Surrogate-model predictions

With ML-r²SCAN+rVV10, we obtain for an Al (110) [Fm-3m]/Ti (10-10) [P6_3/mmc] junction an ideal work of separation of 3.5 J/m².
With ML-r²SCAN+rVV10, we obtain for a LaRh2 (111) [Fd-3m]/Pd3Sn (111) [Pm-3m] junction an ideal work of separation of 2.7 J/m².
Calculations on Fm-3m Cu(111) on Fd-3m Si(111) with ML-r²SCAN+rVV10 (remark: this method failed a lab check: work of separation) yield an ideal work of separation of 3 J/m².
Calculations on Fm-3m ScSe(100) on P-3m1 SiTe2(0001) with ML-r²SCAN+rVV10 yield an ideal work of separation of 1.3 J/m².
Calculations on a Th (100) [Fm-3m]/Pt2Si3 (0001) [P6_3/mmc] junction with ML-r²SCAN+rVV10 yield an ideal work of separation of 3.3 J/m².
Calculations on the Pt3Sn (111)/CrB-type TaB (111) interface with ML-r²SCAN+rVV10 (remark: this method has passed no lab check, and failed one on pairs that react) yield an ideal work of separation of 3.9 J/m².
With ML-r²SCAN+rVV10, we obtain for a CoSi2 (110) [Fm-3m]/Ru7B3 (11-20) [P6_3mc] junction an ideal work of separation of 4.6 J/m².
With ML-r²SCAN+rVV10, we obtain for I4/mmm In(110) on Fm-3m TaN(100) an ideal work of separation of 1.1 J/m².
Calculations on a Mg (0001) [P6_3/mmc]/Ho (10-11) [P6_3/mmc] junction with ML-r²SCAN+rVV10 yield an ideal work of separation of 1.7 J/m².
With ML-r²SCAN+rVV10, we obtain for the CuPd (110)/GeO2 (100) (rutile type) interface (remark: this method failed a lab check: a work of adhesion's change between two substrates) an ideal work of separation of 0.8 J/m².
With ML-r²SCAN+rVV10, we obtain for Pnma LaScO3(001) on F-43m BP(110) an ideal work of separation of 1.9 J/m².
Calculations on a VNi3 (101) [I4/mmm]/Ir2Si (001) [Pnma] junction with ML-r²SCAN+rVV10 yield an ideal work of separation of 5.6 J/m².